Machine-learning estimates, not calculations

Pm-3m ScRh3 (110) on P6_3/mmc Ti2InN (0001) / ML-predicted r2SCAN+rVV10 / work of separation 5.48 J/m^2
Pnma Sr3GeO (100) on Pca2_1 ZrO2 (110) / ML-predicted r2SCAN+rVV10 / work of separation 1.65 J/m^2
CuAu (101)/Bi2O3 (−101) / ML-predicted r2SCAN+rVV10 (remark: this method failed a lab check: a work of adhesion's change between two substrates) / work of separation 0.86 J/m^2
Cmcm Pd3Te2 (010) on P4/nmm Ba2OTe (001) / ML-predicted r2SCAN+rVV10 (remark: this method failed a lab check: work of separation) / work of separation 0.72 J/m^2
P63/mmc Pr(0001) on C2/c Nb2O5(100) / ML-predicted r2SCAN+rVV10 (remark: this method failed a lab check: work of separation) / work of separation 2.28 J/m^2
Pm-3m TiRe(100) on P4/mbm YB4(001) / ML-predicted r2SCAN+rVV10 / work of separation 5.82 J/m^2
P6/mmm SrPd5 (11-21) on R-3c AlF3 (01-12) / ML-predicted r2SCAN+rVV10 (remark: this method failed a lab check: work of separation) / work of separation 0.63 J/m^2
Pm-3m PrHg(100) on P-3m1 Nd2O3(0001) / ML-predicted r2SCAN+rVV10 (remark: this method failed a lab check: work of separation) / work of separation 1.23 J/m^2
P6/mmm YSi2 (10-11) on P-3m1 CaZn2P2 (0001) / ML-predicted r2SCAN+rVV10 (remark: this method failed a lab check: work of separation) / work of separation 0.91 J/m^2
Pnma Fe3C(110) on P63/mmc Mg(10-10) / ML-predicted r2SCAN+rVV10 / work of separation 1.93 J/m^2
I4_1md NbAs (001) on Pnma ZrPtGe (001) / ML-predicted r2SCAN+rVV10 / work of separation 4.06 J/m^2
P6_3/mmc Ti2InN (0001) on P4/nmm ZrSiSe (001) / ML-predicted r2SCAN+rVV10 / work of separation 2.71 J/m^2